We used a machine-learned model to estimate what the named method would give for every value below; these are not calculations or measurements. Some random noise has been added.

Evaluating the interstitial trapping energy for an extra Mo atom between lattice sites trapped by a vacancy with two Se on neighbouring lattice sites in Si (remark: all defects neutral) with ML-predicted HSE06 gives 2.07 eV.
As for the 1NN complex of interstitial Sc with an extra Cr atom between lattice sites in Si, the neutral-pair binding energy with ML-predicted HSE06 comes out at about 1.1 eV.
Estimated pair dissociation energy (energy needed to split the neutral pair into isolated neutral defects) for the 1NN complex of an extra Fe atom between lattice sites with an interstitial C atom in Ge (ML-predicted HSE06): 1.95 eV.
The ML-predicted HSE06 value of the binding energy (energy released when two neutral defects form a neutral pair) for the nearest-neighbour configuration of a single Te atom replacing Si and the Cl_i defect in silicon is 0.6 eV.
According to ML-predicted HSE06, the pair binding energy (energy of the isolated neutral defects minus that of the neutral pair) for the Cu_Si substitutional defect and substitutional Ru on the Ge site in adjacent positions in the SiGe (F-43m) lattice equals about 0.5 eV.
Our ML-predicted HSE06 estimate of the interstitial binding energy (relative to the existing neutral cluster and a distant neutral interstitial, positive if bound) for interstitial Zn attached to a single NV defect in germanium is 4.5 eV.
Using ML-predicted HSE06, we find that the neutral-interstitial binding energy for one Li atom in an interstitial position trapped by a vacancy with two Si on neighbouring lattice sites in Ge is about 1.3 eV.
Entry for the first-neighbour pair formed by the N interstitial and the Sc-on-Si substitution in SiGe, ordered as zinc blende (the real alloy is random) (remark: all defects neutral): ML-predicted HSE06 defect-defect binding energy = 1.88 eV.
[ML-predicted HSE06] The defect binding energy (pair and separate parts all uncharged, positive means bound) for the nearest-neighbour configuration of a single Ru interstitial and S at an interstitial site in SiGe, ordered as zinc blende (the real alloy is random) is 0.7 eV.
According to ML-predicted HSE06, the incremental binding energy (separate cluster and interstitial minus the combined complex, all neutral) for the complex formed when the Ta_i defect joins a cluster of one P substituted next to a vacancy in silicon equals 3.3 eV.
Method: ML-predicted HSE06; property: stepwise interstitial binding energy; structure: the complex formed when interstitial N joins a vacancy whose nearest neighbours include four In in Ge (Fd-3m) (remark: all defects neutral); value: 3.7 eV.
